Machine-learning estimates, not calculations

1. tetragonal SrTiO3, Si on the Sr sublattice directly beside one Ca atom in place of a host Sr atom: ML-predicted HSE06 binding energy at E_F = mid-gap -0.01 eV
2. Si, Be_Si–V_Si complex in charge state +2, diamond-cubic: ML-predicted r2SCAN diffusion barrier 1.49 eV